Machine-learning estimates, not calculations

ML-predicted r2SCAN+rVV10 run on Be(10-10) (P6₃/mmc) on a BaPd(010) (Cmcm) substrate finished: work of separation = 1.41 J/m²
ML-predicted r2SCAN+rVV10 run on Ni(111) (Fm-3m) on a PtCoO₂(0001) (R-3m) substrate finished: work of separation = 5.63 J/m²
ML-predicted r2SCAN+rVV10 run on Ti₃Se₄(10-10) (P6₃/m) on a BaAg₅(11-21) (P6/mmm) substrate finished: work of separation = 1.14 J/m²
ML-predicted r2SCAN+rVV10 run on Cu₂O(111) (Pn-3m) on a CsS(010) (Immm) substrate finished: work of separation = 0.86 J/m²
ML-predicted r2SCAN+rVV10 run on P21/m Pt6Si5(001) on P42/mnm Ti2N(110) finished: work of separation = 4.63 J/m²
ML-predicted r2SCAN+rVV10 run on Li₂S(111) (Fm-3m) on an AlP(111)B (F-43m) substrate finished: work of separation = 0.41 J/m²
ML-predicted r2SCAN+rVV10 run on Ge₂Sb₂Te₅(0001) (P-3m1) on a Cs₂PtCl₆(111) (Fm-3m) substrate finished: work of separation = 0.25 J/m²
ML-predicted r2SCAN+rVV10 run on TaO₂(100) (P4₂/mnm) on a MoP₂(010) (Cmc2₁) substrate finished: work of separation = 1.43 J/m²
ML-predicted r2SCAN+rVV10 run on TiW(111) (Fd-3m) [bcc (111)] on a V₃S(110) (I-42m) substrate finished: work of separation = 3.92 J/m²
ML-predicted r2SCAN+rVV10 run on Mg₃Sb₂(0001) (P-3m1) on an AgScSe₂(10-12) (P-3m1) substrate finished: work of separation = 1.04 J/m²
ML-predicted r2SCAN+rVV10 run on V₃Sb(110) (Pm-3n) on a Ti₃Se₄(10-10) (P6₃/m) substrate finished: work of separation = 2.97 J/m²
ML-predicted r2SCAN+rVV10 run on NbRu(110) (P4/mmm) on a Ge(111) (Fd-3m) substrate (remark: this method failed a lab check: work of separation) finished: work of separation = 3.21 J/m²
ML-predicted r2SCAN+rVV10 run on Im-3m Li(100) on I41md TaP(101) finished: work of separation = 2.59 J/m²
ML-predicted r2SCAN+rVV10 run on Ba₂ZrO₄(001) (I4/mmm) on a PbTiO₃(100) (P4mm) substrate finished: work of separation = 1.23 J/m²
ML-predicted r2SCAN+rVV10 run on Rh(111) (Fm-3m) on a KCuO₂(010) (Cmcm) substrate (remark: this method failed a lab check: work of separation) finished: work of separation = 0.38 J/m²
ML-predicted r2SCAN+rVV10 run on HfRu(100) (Pm-3m) on a KMgF₃(100) (Pm-3m) substrate (remark: this method failed a lab check: work of separation) finished: work of separation = 0.92 J/m²